Formula; Symmetry; System; Theory; Remark; Result
P-6m2 LiPd(0001) on Im-3m W(100), fit 4; -; -; ML-r²SCAN+rVV10; this method failed a lab check; work of separation 4.13 J/m2
Li3Nb3Fe4B20; I4/mcm, No. 140; -; ML-r²SCAN, quasi-harmonic to first order; -; mean linear thermal expansion coefficient at 300 K from r2SCAN 6.8 ppm/K
Sr2Li3La2InO8; I-4m2; -; ML-DFT (r2SCAN); -; static dielectric constant κ 24.5
Fe2VO5; C2/c, No. 15; -; ML-DFT (r2SCAN); without LO-TO splitting; highest Γ-point phonon frequency 804 cm⁻¹
Li4Ce3ZrS8; C2/m, No. 12; -; ML-DFT (r2SCAN); -; estimated electronic band gap 0.00 eV
Ag2CTe3(101); Cmc21, No. 36; -; ML-DFT (r2SCAN); -; E_surf 0.15 J/m2
ordered In0.5Ga0.5P; R3m, No. 160; antisite P on the Ga sublattice; ML-hybrid DFT (HSE06); further charges may be stable; (-/0) charge transition level above the VBM 1.55 eV
junction between Ba0.5Sr0.5TiO3 and SrZr0.25Ti0.75O3 (substrate: BaTiO3(001)); -; -; an ML model of a dielectric-dependent hybrid + spin-orbit coupling; this method failed a lab check; CBO (SrZr0.25Ti0.75O3 − Ba0.5Sr0.5TiO3) 0.11 eV